Rough figures, taken from calculations and perturbed at random

α-quartz SiO2, nearest-neighbour pair of Mg substituting for Si and Na at an interstitial site by approximate HSE06 -> binding energy at E_F = mid-gap 2.67 eV
ZB GaAs, beryllium in place of one gallium atom beside a B_Ga substitution by approximate HSE06 -> binding energy for all-neutral constituents -0.4 eV
InGaZnO4 (P2/m), complex of Si substituting for Ga and substitutional F on the O site at nearest-neighbour separation, an ordered alloy by approximate HSE06 -> binding energy (positive if they attract) (between neutral defects) -0.53 eV
monoclinic ZrO2, Mg on Zr's site next to Nb on Zr's site by approximate HSE06 -> binding energy for all-neutral constituents 2.73 eV
rock-salt MgO, Ti_Mg-V_Mg pair by approximate HSE06 -> complex binding energy, Ti_Mg(+2) + v_Mg(0) → Ti_Mg–v_Mg(+2) 0.94 eV
bixbyite Y2O3, complex of substitutional F on the O site and an interstitial H atom at nearest-neighbour separation by approximate HSE06 -> ε(+2/0) above the valence band maximum 2.51 eV
alpha-Al2O3, Ge-on-Al substitution and La on the Al sublattice on neighbouring sites by approximate HSE06 (remark: some electrons of Ge_Al–La_Al(-3) may be the host's own) -> -1/-3 thermodynamic level below the CBM 1.03 eV
orthorhombic YF3, +1 state of interstitially diffusing H by approximate HSE06 -> migration barrier (within the (0 1 0) plane) 0.77 eV
c-In2O3, Ga on In's site next to Ge on In's site by approximate HSE06 -> neutral-state association energy -0.5 eV
4H-SiC, complex of a single O atom replacing C and the Al_Si substitutional defect at nearest-neighbour separation by approximate HSE06 -> transition level above valence band (+1/0) 2.67 eV
bixbyite Sc2O3, N occupying one O site and Al at a site normally held by Sc side by side by approximate HSE06 -> transition level above valence band (+2/0) 2.24 eV
rutile SnO2, first-neighbour pair formed by substitutional Al on the Sn site and the In_Sn substitutional defect by approximate HSE06 -> binding energy associated with Al_Sn(-1) + In_Sn(-1) → Al_Sn–In_Sn(-2) -0.38 eV
wurtzite GaN (P63mc), Li atom occupying a Ga site beside a B atom occupying a Ga site by approximate HSE06 (remark: the host may rearrange around B_Ga–Li_Ga(+1)) -> energy of the +1/0 transition above the valence band top 0.05 eV
rutile TiO2, extra H atom between lattice sites directly beside the V_O defect by approximate HSE06 (remark: sensitive to the host's soft mode; v_O–H_i(+3) may not be converged) -> binding energy (positive if they attract) (Fermi level at mid-gap) -0.53 eV
wurtzite ZnO, In occupying one Zn site paired with the Cu-on-Zn substitution at nearest-neighbour distance by approximate HSE06 -> binding energy (Fermi level at the conduction band's bottom) 0.31 eV
HfZrO4 (Pc), vacancy of O next to a vacancy of Zr, an ordered alloy by approximate HSE06 (remark: v_Zr can rearrange into a lower defect) -> binding energy (attraction positive) for v_O(0) + v_Zr(-4) → v_O–v_Zr(-4) 0.15 eV
α-quartz GeO2 (P3121), V_O-H_i pair by approximate HSE06 -> binding energy (positive if they attract) (v_O(0) + H_i(+1) → v_O–H_i(+1)) 0.37 eV
hafnon, HfSiO4, V_Hf defect with F at a site normally held by O as its nearest neighbour by approximate HSE06 -> ε(-1/-3) measured down from the conduction band edge 5.49 eV
beta-Si3N4, B_Si substitution next to substitutional C on the Si sublattice by approximate HSE06 (remark: some electrons of B_Si–C_Si(-4) may be the host's own; B_Si–C_Si(-4) may not be converged) -> energy of the -3/-4 transition above the valence band top 5.11 eV
β-Ga2O3 (C2/m), interstitial Ga by approximate HSE06 -> energy of the +3/+1 transition above the valence band top 3.7 eV
monoclinic HfO2 (P21/c), interstitial fluorine next to a H_i interstitial by approximate HSE06 (remark: F_i–H_i can rearrange into a lower defect; F_i can rearrange into a lower defect) -> binding energy (attraction positive) for F_i(-1) + H_i(-1) → F_i–H_i(-2) -0.18 eV
zircon, ZrSiO4, complex of the N-on-O substitution and N occupying one O site at nearest-neighbour separation by approximate HSE06 -> Fermi-level-dependent binding energy at the host's own trapped electron's level -0.46 eV
Mo, In(Mo) diffusing via V(Mo), bcc by approximate r2SCAN -> diffusion barrier (in all three dimensions) 1.68 eV
tetragonal SrTiO3, F_O-V_Sr complex by approximate HSE06 (remark: sensitive to the host's soft mode; the perfect host can distort, which the reference lacks; the host may rearrange around F_O–v_Sr(+2); a lower state of F_O–v_Sr(+2) may be missing; the host may rearrange around v_Sr(0)) -> binding energy for E_F pinned at the host's own trapped hole's level 0.51 eV
cubic ZnTe, Al at a site normally held by Zn immediately neighbouring the Te monovacancy by approximate HSE06 (remark: the host may rearrange around Al_Zn–v_Te(-1); Al_Zn–v_Te can rearrange into a lower defect; v_Te can rearrange into a lower defect) -> pair binding energy (Al_Zn(+1) + v_Te(0) + 2 e⁻ → Al_Zn–v_Te(-1)) 1.58 eV
CuAu-type InGaAs2, nearest-neighbour configuration of Si substituting for Ga and a single Sn atom replacing In, an ordered alloy by approximate HSE06 -> energy lowering upon pairing, Si_Ga(+1) + Sn_In(+1) → Si_Ga–Sn_In(+2) -0.54 eV
2H-AlN, S on N's site next to S on N's site by approximate HSE06 -> stabilization energy of the pair in S_N(+1) + S_N(+1) → S_N–S_N(+2) -0.89 eV
bulk 2H-MoS2, W on Mo's site next to a vacancy of S by approximate HSE06 -> binding energy (positive if they attract) (Fermi level at the valence band's top) -0.01 eV
silicon, Bi on Si's site next to interstitial F by approximate HSE06 -> binding energy when E_F lies at mid-gap -0.06 eV
cubic BN, nearest-neighbor pair of a vacancy on the nitrogen site and carbon substituting for nitrogen by approximate HSE06 (remark: C_N–v_N can rearrange into a lower defect; v_N can rearrange into a lower defect) -> pair binding energy (C_N(0) + v_N(+1) → C_N–v_N(+1)) 0.98 eV
cubic AlAs, one O atom in place of a host As atom directly beside the Te-on-As substitution by approximate HSE06 (remark: the host may rearrange around O_As–Te_As(0)) -> binding energy associated with O_As(-1) + Te_As(+1) → O_As–Te_As(0) 0.55 eV
Ni, interstitial He atom, fcc by approximate r2SCAN -> migration barrier (in all three dimensions) 0.17 eV